Estimates for ideal, clean interfaces

## P-3m1 SrZn2As2(10-11) on P-3m1 MgI2(01-11)
surrogate r2SCAN+rVV10 results
work of separation W$_{sep}$: 0.5 J/m²

## cubic VH$_2$(110)/hexagonal Li$_3$As(10$\bar{1}$1) interface
surrogate r2SCAN+rVV10 results
remark: this method failed a lab check: work of separation
work of separation W$_{sep}$: 1.3 J/m²

## Fm-3m PmPo(100) on P63/mmc Zr(0001)
surrogate r2SCAN+rVV10 results
work of separation W$_{sep}$: 2 J/m²

## Pm-3m YbIn(100) on P63/mmc LaSeF(10-14)
surrogate r2SCAN+rVV10 results
remark: this method failed a lab check: work of separation
work of separation W$_{sep}$: 1.4 J/m²